All results below come from a machine-learned surrogate that estimates what the named method would give; none is a calculation or measurement. Some random noise has been added.

Method: estimated r2SCAN; property: work of separation; structure: the Pt(111)/rhombohedral oxyfluoride-type YOF(0001) boundary decorated with H at a coverage of 1/4 ML (remark: not checked against measurements); value: 0.2 J/m2.
The estimated r2SCAN value of the segregation energy (final minus initial energy as the dopant leaves the semiconductor interior for the best interface site) for a single Zr interstitial at the boundary between Ge(111) and a film of Gd3Si5 (remark: an idealized interface) is about -2.64 eV.
The estimated r2SCAN result for the segregation energy of the Zr_i defect at the boundary between Si(001) and a film of Au2Ga (remark: an idealized interface) is about -2.5 eV.
According to estimated HSE06, the pair binding energy (energy of the isolated neutral defects minus that of the neutral pair) for an empty O lattice site and a single Sb atom replacing O in adjacent positions in the α-Al2O3 lattice equals about 4.6 eV.
The estimated r2SCAN+rVV10 functional places the work of separation after relaxation for Sc(0001) on Ta-ended CuAl2-type Ta2B(001) with H at a dose of 4.0e14 cm^-2 where the two meet (remark: this method has passed no lab check, and failed one on pairs that react) at 3.2 J/m².
The estimated HSE06 prediction for the binding energy (energy released when two neutral defects form a neutral pair) of a complex of the H-on-O substitution and an interstitial B atom at nearest-neighbour separation in rutile TiO2 is about 0.8 eV.
Our estimated HSE06 estimate of the pairing energy (isolated neutral defects minus neutral pair, positive if bound) for a single C interstitial adjacent to Sr on the Ge sublattice in germanium is about 2.06 eV.
For substitutional Al on the Si site at the interface that Si(110) forms with PtGe2 (CaCl2 type) (remark: an idealized interface), we find the estimated r2SCAN solute segregation energy (energy with the dopant at its preferred interface site less that with it in the semiconductor) to be -1.7 eV.
Within the estimated r2SCAN approximation, the segregation energy (minimum dopant energy over interface sites minus its energy within the semiconductor) for interstitial Nb at the buried interface of YIr-covered Si(001) (remark: an idealized interface) takes the value about -1.65 eV.
The short answer is that the estimated HSE06 binding energy (separated minus paired, all defects neutral) for a single Cu interstitial paired with Ru occupying one Si site at nearest-neighbour distance in SiGe, ordered as zinc blende (the real alloy is random) is about 1.4 eV.
Estimated HSE06 incremental binding energy (separate cluster and interstitial minus the combined complex, all neutral) for one Mo atom in an interstitial position held at the dopant-decorated vacancy Ga2V in Si: 2.15 eV.
For an overlayer of Ag(001) on CaF2(111) (fluorite structure) with B at 10.1 atoms per nm² at the buried interface (remark: not checked against measurements), we find the estimated r2SCAN work of separation to be 0.22 J/m².
If estimated HSE06 is used for SiGe (F-43m) with La substituting for Si sitting right next to the F_Si substitutional defect, the resulting neutral-pair binding energy (positive when the pair is more stable than its separate neutral parts) is 2.7 eV.
Estimated total binding energy (neutral cluster relative to all its separate neutral parts, positive if bound) for a cluster of one N and two Se substituted next to a vacancy in Si (estimated HSE06): 7.8 eV.
Here the binding energy of the added interstitial for a monovacancy with two Te substituted in its first shell in Si (Fd-3m) after capturing Pd at an interstitial site (remark: all defects neutral) is given by estimated HSE06 as 2.3 eV.
